Properties predicted by machine learning (not simulated directly):

ML-r2SCAN run on Y3GaSe6 [Cmc21], neutral V_Se defect, selenium chemical potential at its upper limit finished: defect formation enthalpy ΔH_f = 3.16 eV
ML-r2SCAN run on YRh3In2 [P6/mmm], neutral V_Y defect, yttrium chemical potential at its upper limit finished: defect formation enthalpy ΔH_f = 4.10 eV